Learned estimates of DFT results for real and hypothetical materials:

When Ni$_{0.47}$P$_{0.32}$Fe$_{0.21}$ glass is calculated with ML-r2SCAN (remark: a learned potential made the glass), the formation energy is -0.30 eV/atom.